Machine-learning estimates, not calculations

formula, method, remark, result
SrAl₄O₇(001) [C2/c] on an YF₃(010) [Pnma] substrate, estimated r2SCAN+rVV10, -, work of separation per unit area 1.68 J m⁻²
Pbcm PbO(100) on P63/mmc BaNiO3(10-10), estimated r2SCAN+rVV10, -, work of separation per unit area 0.39 J m⁻²
Ta₂Ni(101) [I4/mcm] on a MgO(100) [Fm3̄m] substrate, estimated r2SCAN+rVV10, this method failed a lab check: work of separation, work of separation per unit area 1.47 J m⁻²
Ru₇B₃(101̄0) [P6₃mc] on a Mo(110) [Im3̄m] substrate, estimated r2SCAN+rVV10, -, work of separation per unit area 5.4 J m⁻²
Ce(111)/LiGaO₂(010) interface, estimated r2SCAN+rVV10, this method failed a lab check: a work of adhesion's change between two substrates, interface separation energy 2.24 J m⁻²
Pm-3m TiRu(110) on Pnma Ca2Ge(001), estimated r2SCAN+rVV10, this method failed a lab check: work of separation, work of separation per unit area 2.04 J m⁻²
SrGa₄(103) [I4/mmm] on a SrMg(110) [Pm3̄m] substrate, estimated r2SCAN+rVV10, -, work of separation per unit area 1.38 J m⁻²
TaO₂(101) [P4₂/mnm] on a Co₂FeAl(110) [Fm3̄m] substrate, estimated r2SCAN+rVV10, -, work of separation per unit area 2.51 J m⁻²
Fm-3m GeTe(111) on I4/mmm OsAl2(101), estimated r2SCAN+rVV10, -, work of separation per unit area 2.03 J m⁻²
Pm-3n Mo3Ga(110) on P63/mmc Zn(0001), estimated r2SCAN+rVV10, -, work of separation per unit area 3.89 J m⁻²
Cu₃Ge(001) [Pmmn] on a CsAgO(100) [I4/m] substrate, estimated r2SCAN+rVV10, this method failed a lab check: work of separation, work of separation per unit area 0.53 J m⁻²
Hf₃AlN(021) [Cmcm] on a Pd₃S(001) [Cmcm] substrate, estimated r2SCAN+rVV10, -, work of separation per unit area 3.91 J m⁻²